Properties predicted by machine learning for real and hypothetical materials

a-As0.7Hf0.3O2.35 on top of GaN by ML-r²SCAN with hybrid band edges (remark: a learned potential made the glass; this method failed a lab check) -> conduction band offset E_c(insulator) − E_c(semiconductor) 1.84 eV
a-B2Hf2O7 on top of SiGe by ML-r²SCAN with hybrid band edges (remark: a learned potential made the glass; this method failed a lab check) -> conduction band offset E_c(insulator) − E_c(semiconductor) 2.51 eV
a-Sc2Zr2O7 on top of GaN by ML-r²SCAN with hybrid band edges (remark: a learned potential made the glass; this method failed a lab check) -> conduction band offset E_c(insulator) − E_c(semiconductor) 1.51 eV
a-Sn2La2O7 on top of InP by ML-r²SCAN with hybrid band edges (remark: a learned potential made the glass; this method failed a lab check) -> conduction band offset E_c(insulator) − E_c(semiconductor) 0.89 eV